Machine-learning estimates, not calculations

C (Fd-3m), B interstitial in the +3 charge state, diamond-cubic by surrogate r2SCAN → rate-limiting migration barrier 1.28 eV
4H-SiC, nearest-neighbour pair of B on the Si sublattice and interstitial F by ML-HSE06 (remark: shallow levels aren't counted) → transition level below conduction band (0/-2) 0.98 eV